Machine-learning estimates (not calculations):

- non-crystalline Mg28.6Te10.7Ca5.4O55.4: ML-DFT (r2SCAN) (remark: a learned potential made the glass) static relative permittivity 12.4
- non-crystalline Ti17.3Al8Si4.9Hf4.5O65.3: ML-DFT (r2SCAN) (remark: a learned potential made the glass) static relative permittivity 16.4